{"formula": "RaNiSe3", "sg": "P63/mmc", "xc": "ML-r2SCAN+rVV10", "heat of formation [eV per atom]": -1.06}
{"formula": "Ra2UHfO6", "sg": "Fm-3m", "xc": "ML-r2SCAN+U", "heat of formation [eV per atom]": -3.54}